Rough figures, taken from calculations and perturbed at random.

For tetragonal barium orthostannate (001) on orthorhombic potassium aurate (010), approximate r2SCAN+rVV10 gives the work of separation W_sep as about 0.63 J/m^2.
We consider gallium(010) in contact with titanium disilicide (111) (C49 structure), for which the approximate r2SCAN+rVV10 work of separation W_sep is 1.76 J/m^2.
The work of separation W_sep obtained with approximate r2SCAN+rVV10 for orthorhombic scandium(III) sulfide (001) on tetragonal CuBSe2(101) is about 0.60 J/m^2.
We report the approximate r2SCAN+rVV10 work of separation W_sep for tetragonal niobium arsenide (001) on cubic zirconium dodecaboride (100) as 4.4 J/m^2.
In this work, the work of separation W_sep for cubic V3Ge(100) on hexagonal niobium nitride (10-10) at the approximate r2SCAN+rVV10 level is about 3.0 J/m^2.
Entry for P6322 Ni3N(0001) on Pm-3m HfRu(111): approximate r2SCAN+rVV10 work of separation W_sep = 4.75 J/m^2.
Our approximate r2SCAN+rVV10 estimate of the work of separation W_sep for cubic niobium(110) on tetragonal zinc silicon arsenide (101) (remark: this method failed a lab check: work of separation) is 2.85 J/m^2.
The approximate r2SCAN+rVV10 functional places the work of separation W_sep for Pnma ZrGe(001) on Pnma MoO3(100) (remark: this method failed a lab check: work of separation) at 1.42 J/m^2.
Within the approximate r2SCAN+rVV10 approximation, the work of separation W_sep for hexagonal tungsten carbide (10-10) on cubic cadmium telluride (100) (remark: this method failed a lab check: work of separation) takes the value about 1.3 J/m^2.
Checked the approximate r2SCAN+rVV10 work of separation W_sep for hexagonal molybdenum mononitride (10-10) on cubic nickel oxide (100) (remark: this method failed a lab check: work of separation) and got about 2.0 J/m^2.
Approximate r2SCAN+rVV10 work of separation W_sep for silicon carbide (110) (F-43m) on cubic boron arsenide (110): 2.5 J/m^2.
The approximate r2SCAN+rVV10 functional places the work of separation W_sep for monoclinic hafnium oxide (111) on rhombohedral LaCuO2(01-12) at about 1.73 J/m^2.
Note on P-3m1 Sc2C(10-10) on P2/c YTaO4(001) (remark: this method failed a lab check: work of separation): work of separation W_sep with approximate r2SCAN+rVV10 is about 1.65 J/m^2.
